Estimates for ideal, clean interfaces

P4/mbm V3B2(110) on P63/mmc SrIn2P2(10-10) / estimated r2SCAN+rVV10 (remark: this method failed a lab check: work of separation) / separation work: 2.19 J m⁻²
Cr(100) on a CuAl₂(110) substrate / estimated r2SCAN+rVV10 / separation work: 3.15 J m⁻²